Surrogate-model predictions

polar orthorhombic hafnium dioxide in Pca21, No. 29, complex formed by Fe at an interstitial site and B incorporated on the Hf sublattice
functional: ML-predicted HSE06
remark: shallow levels aren't counted
(3-/4-) transition level above the valence band: 5.83 eV